Estimated by a model fitted to DFT

1. Mo(110) bonded to zinc blende-type SiC(110): estimated r2SCAN+rVV10 (remark: this method failed its lab check) interfacial cleavage energy 4.04 J m⁻²
2. Rh(111) bonded to TaN-terminated ε-TaN-type TaN(11−21): estimated r2SCAN+rVV10 (remark: this method has passed no lab check, and failed one on pairs that react) interfacial cleavage energy 4.08 J m⁻²